Formula  Functional  Remark  Work of separation [J/m^2]
RbCaF3(110)/K2S3(100) junction  ML-r2SCAN+rVV10  this method failed a lab check  0.6
CrB4(101)/IrGe(101) junction  ML-r2SCAN+rVV10  this method failed a lab check  3.3
GeS(100)/Te2SO7(010) junction  ML-r2SCAN+rVV10  this method failed a lab check  0.1
Na(110)/ThS2(011) junction  ML-r2SCAN+rVV10  this method failed a lab check  0.9
Ti3Al(0001)/MoN(10-11) junction  ML-r2SCAN+rVV10  this method failed a lab check  5.1
Nb3Au(110)/V2B3(111) junction  ML-r2SCAN+rVV10  this method failed a lab check  4.9
Y2O3(110)/YIr2(110) junction, coincidence cell 3  ML-r2SCAN+rVV10  this method failed a lab check  2.4
P63mc MoN(10-10) on F-43m BeSe(110)  ML-r2SCAN+rVV10  this method failed a lab check  1.3
Ag(111)/CuInSe2(110) junction, coincidence cell 2  ML-r2SCAN+rVV10  this method failed a lab check  1.0
NiSi(111)/Cd(0001) junction  ML-r2SCAN+rVV10  this method failed a lab check  1.9
SiTe2(0001)/PdTe2(0001) junction  ML-r2SCAN+rVV10  this method failed a lab check  0.4
P63/mmc Ti3Al(0001) on P63/mmc CuAlO2(10-10)  ML-r2SCAN+rVV10  this method failed a lab check  2.5
RbErS2(10-11)/PdGe(011) junction  ML-r2SCAN+rVV10  this method failed a lab check  0.8
Ti5Te4(100)/SrP(10-10) junction  ML-r2SCAN+rVV10  this method failed a lab check  0.8
Al6Ge5(10-11)/InGaP2(112) [zincblende (110)] junction, coincidence cell 4  ML-r2SCAN+rVV10  this method failed a lab check  1.5
AuSn4(010)/AgLaOS(001) junction  ML-r2SCAN+rVV10  this method failed a lab check  1.3
Ta2C(01-11)/MgF2(110) junction  ML-r2SCAN+rVV10  this method failed a lab check  0.8
YGa2(10-11)/SiS2(110) junction, coincidence cell 2  ML-r2SCAN+rVV10  this method failed a lab check  0.3
hexagonal BN(0001)/GaAs(110) junction  ML-r2SCAN+rVV10  this method failed a lab check  0.3
BaCu2S2(001)/Cu2GeS3(010) junction  ML-r2SCAN+rVV10  this method failed a lab check  1.2
Ni3Se2(01-12)/PtAs2(110) junction  ML-r2SCAN+rVV10  this method failed a lab check  1.4
Fm-3m Ir(110) on P42/mnm MgF2(101)  ML-r2SCAN+rVV10  this method failed a lab check  0.8
LaTaO4(001)/WSe2(0001) junction  ML-r2SCAN+rVV10  this method failed a lab check  0.4
ErAs(100)/CaCd2As2(0001) junction  ML-r2SCAN+rVV10  this method failed a lab check  0.9
Fd-3m La2Zr2O7(110) on Fm-3m Au(100)  ML-r2SCAN+rVV10  this method failed a lab check  0.8
SrSiO3(10-1)/InP(110) junction  ML-r2SCAN+rVV10  this method failed a lab check  0.7
Ge4As2Te7(0001)/GaP(110) junction  ML-r2SCAN+rVV10  this method failed a lab check  0.3
K2PdCl4(100)/ZnO(10-10) junction  ML-r2SCAN+rVV10  this method failed a lab check  0.4
P-4m2 AlInAs2(100) [zincblende (110)] on Fm-3m BaO(100)  ML-r2SCAN+rVV10  this method failed a lab check  0.8
XeF4(100)/hexagonal BN(0001) junction  ML-r2SCAN+rVV10  this method failed a lab check  0.2
monoclinic Ga2O3(100)/Ta3N5(001) junction  ML-r2SCAN+rVV10  this method failed a lab check  1.4
Fm-3m Rh(111) on R-3c Ga2O3(01-12)  ML-r2SCAN+rVV10  this method failed a lab check  2.0